Estimated by a model fitted to DFT

beta-N4Si3, Nb incorporated on the Si sublattice adjacent to Ti incorporated on the Si sublattice by ML-predicted HSE06 => complex binding energy (energy cost of separating the pair) for Fermi level at the valence band maximum 0.19 eV
monoclinic HfO2, interstitial Cu adjacent to interstitial Li by surrogate HSE06 => complex binding energy (energy cost of separating the pair) for (Cu_i-Li_i) (q = +2) from Cu_i (q = +1) + Li_i (q = +1) 0.01 eV
4H-CSi, As incorporated on the C sublattice adjacent to F incorporated on the Si sublattice by estimated HSE06 => complex binding energy (energy cost of separating the pair) for neutral defects 3.52 eV
wurtzite GaN in P6_3mc, Ge incorporated on the Ga sublattice adjacent to interstitial vanadium by ML-predicted HSE06 => complex binding energy (energy cost of separating the pair) for (Ge_Ga-vanadium_i) (q = +1) from Ge_Ga (q = +1) + vanadium_i (q = 0) 0.19 eV
zinc-blende SZn in F-43m, Al incorporated on the Zn sublattice adjacent to interstitial vanadium by ML-estimated HSE06 => complex binding energy (energy cost of separating the pair) for (Al_Zn-vanadium_i) (q = +3) from Al_Zn (q = +1) + vanadium_i (q = +2) -0.91 eV
HfO4Si in I4_1/amd, Ga incorporated on the Hf sublattice adjacent to Sn incorporated on the Si sublattice by ML-HSE06 => complex binding energy (energy cost of separating the pair) for (Ga_Hf-Sn_Si) (q = +1) from Ga_Hf (q = +1) + Sn_Si (q = 0) 0.58 eV
2H-Se2W, Mn incorporated on the W sublattice adjacent to interstitial F by estimated HSE06 => complex binding energy (energy cost of separating the pair) for (Mn_W-F_i) (q = 0) from Mn_W (q = +1) + F_i (q = -1) 0.49 eV
zinc-blende AsGa, Al incorporated on the Ga sublattice adjacent to interstitial C by ML-predicted HSE06 => complex binding energy (energy cost of separating the pair) for (Al_Ga-C_i) (q = -1) from Al_Ga (q = 0) + C_i (q = -1) 0.3 eV
N2OSi2 in Cmc2_1, Fe incorporated on the Si sublattice adjacent to Ti incorporated on the Si sublattice by estimated HSE06 => complex binding energy (energy cost of separating the pair) for Fermi level at the conduction band minimum -1.56 eV
cubic CdTe, Cl incorporated on the Te sublattice adjacent to Ta incorporated on the Cd sublattice by estimated HSE06 => complex binding energy (energy cost of separating the pair) for Fermi level at the conduction band minimum -0.11 eV
C-type O3Y2, W incorporated on the Y sublattice adjacent to interstitial F by ML-predicted HSE06 => complex binding energy (energy cost of separating the pair) for (W_Y-F_i) (q = 0) from W_Y (q = +1) + F_i (q = -1) 0.55 eV
rutile (O2Ti), interstitial Fe adjacent to interstitial H by estimated HSE06 => complex binding energy (energy cost of separating the pair) for (Fe_i-H_i) (q = 0) from Fe_i (q = 0) + H_i (q = 0) 0.05 eV
corundum (Al2O3), Ga incorporated on the Al sublattice adjacent to Li incorporated on the Al sublattice by ML-estimated HSE06 => complex binding energy (energy cost of separating the pair) for neutral defects 0.09 eV
α-quartz O2Si in P3_221, O vacancy adjacent to interstitial F by ML-HSE06 => complex binding energy (energy cost of separating the pair) for Fermi level in the middle of the gap 1.92 eV
molybdenite (MoS2) in P6_3/mmc, Cl incorporated on the S sublattice adjacent to Te incorporated on the S sublattice by ML-estimated HSE06 => complex binding energy (energy cost of separating the pair) for neutral defects -0.02 eV
bixbyite In2O3 in Ia-3, P on In's site next to Sn on In's site by ML-HSE06 => complex binding energy (energy cost of separating the pair) for (P_In-Sn_In) (q = +3) from P_In (q = +2) + Sn_In (q = +1) -0.4 eV